Q: What does ML-r²SCAN+rVV10 give for a film of hexagonal molybdenum mononitride (10-10) on hexagonal PtSn(10-11), coincidence cell 2 (remark: this method failed a lab check)?
A: The work of separation is 2.53 J/m².